Estimated by a model fitted to DFT

ML-estimated HSE06 hybrid DFT gives diffusion of Si-site In via Si vacancies in 3C-SiC in F-43m (doubly negative) a migration barrier of 4.25 eV.

ML-r2SCAN meta-GGA gives interstitial N (N(i)) diffusion in rutile GeO2 in P4_2/mnm (triply negative) a migration barrier of 1.58 eV.